# Properties predicted by machine learning for possibly hypothetical materials

We ran ML-r²SCAN+rVV10 with HSE06 band edges on a copper(001)/potassium tantalate (110) stack and found that its n-type Schottky barrier height is -0.4 eV.